Estimates from a network trained on simulations for materials that may not exist (not calculations):

ML-r2SCAN run on InAlLi3P3 (P-1, triclinic) finished: effective hole mass = 0.8 m_e
ML-r2SCAN+rVV10 with HSE06 band edges run on Ac4SiS8 (F-43m, cubic), sulfur monovacancy, in the growth regime where the defect forms most readily (remark: further charges may be stable) finished: E_form (EF at midgap) = 0.9 eV
ML-r2SCAN run on Zr2ON2 (I4/mmm, tetragonal) finished: predicted band-gap energy = 2.0 eV
ML-r2SCAN run on RbHPo (Pbca) finished: CBM effective mass = 0.28 m_e
an ML model of the study of a defect (r2SCAN, against HSE06's band edges) run on TaScO4 (P2/c, monoclinic), interstitial copper (remark: further charges may be stable) finished: ΔEf of the defect at midgap under optimal growth conditions for its formation = 2.1 eV
ML-HSE06 with spin–orbit coupling run on InxAl1−xP (x = 0.1875)/In0.3125Al0.6875As0.5625Sb0.4375 heterojunction (substrate: AlP(001)) (remark: this method failed a lab check) finished: VBM of In0.1875Al0.8125P relative to In0.3125Al0.6875As0.5625Sb0.4375 = -1.5 eV
ML-HSE06 with spin–orbit coupling run on Al0.625Ga0.375As0.0625Sb0.9375/InxAl1−xAs (x = 0.5625) heterojunction (substrate: GaSb(001)) (remark: this method failed a lab check) finished: VBM of Al0.625Ga0.375As0.0625Sb0.9375 relative to In0.5625Al0.4375As = 0.4 eV
ML-r2SCAN run on KAu(SO4)2 (C2/c) finished: predicted band-gap energy = 2.0 eV